Estimates for ideal, clean interfaces

film of hexagonal Co(0001) on hexagonal Be(10-11); estimated r2SCAN+rVV10; interface separation energy 4.8 J m-2